ML-r2SCAN+rVV10 with HSE06 band edges predicts that F-43m AlP(110) on top of Pm-3m Mg<sub>3</sub>SbF<sub>3</sub>(100), fit 2 has a barrier height for holes going from the film to the substrate of -0.26 eV.

ML-r2SCAN+rVV10 with HSE06 band edges predicts that R-3m Sb2Te3(0001) on I-42m Cu2CdSnS4(001) has a barrier height for holes going from the film to the substrate of 0.32 eV.

ML-r2SCAN+rVV10 with HSE06 band edges gives P6<sub>3</sub>/mmc SrIn<sub>2</sub>P<sub>2</sub>(10-10) on top of F-43m ZnTe(100), fit 2 a barrier height for holes going from the film to the substrate of 1.31 eV.

ML-r2SCAN+rVV10 with HSE06 band edges gives I4/m XeIF<sub>7</sub>(001) on top of R-3m KNdTe<sub>2</sub>(10-14) (remark: 4f levels left out) a barrier height for holes going from the film to the substrate of -3.78 eV.